ML estimates for real and hypothetical materials (not simulated directly):

Calculations on an a-Be₀.₇Si₀.₃O₁.₃ gate dielectric on GaN with ML-r²SCAN with hybrid band edges (remark: a learned potential made the glass; this method failed a lab check) yield an Ec(Be₀.₇Si₀.₃O₁.₃) - Ec(GaN) of 3.63 eV. With ML-r2SCAN, we obtain for ScGa (Cmcm) (remark: without LO-TO splitting) a maximum zone-center phonon frequency (no LO-TO splitting) of 246 cm^-1. With ML-r²SCAN+rVV10, we obtain for P63/mmc MnTe(0001) on Fm-3m CsH(100) (remark: this method failed a lab check) an ideal work of separation of 0.18 J/m². With ML-r²SCAN+rVV10 with HSE06 band edges, we obtain for Sr(0001) (P6₃/mmc) on SnF₄(001) (I4/mmm) (remark: this method failed a lab check) an n-type Schottky barrier of -0.14 eV. With ML-r2SCAN, we obtain for Y3AsO3 (C2/m) a heat of formation of -3.23 eV atom⁻¹. With ML-r2SCAN, we obtain for RbPuNbO6 (Imma) an electron effective mass of 3.5 m_0. With ML-HSE06, we obtain for amorphous As63Sr37 oxynitride with 34% N (remark: a learned potential made the glass) an estimated electronic gap counting tail states of 3.48 eV. With ML-r²SCAN+U, we obtain for Gd3Mn4Fe12Ni2Bi9O44 (P-1) (remark: without LO-TO splitting) a maximum zone-center phonon frequency (no LO-TO splitting) of 691 cm^-1.